Estimated by a model fitted to DFT

[ML-estimated HSE06] θ-Al2O3 (C2/m), P_Al–V_Al pair: binding energy (positive if they attract) (P_Al(+2) + v_Al(0) → P_Al–v_Al(+2)) = 0.34 eV
[surrogate HSE06] molybdenite (MoS2) (P6_3/mmc), Al_Mo–Li_i pair: binding energy (positive if they attract) (Fermi level at the valence band's top) = 0.56 eV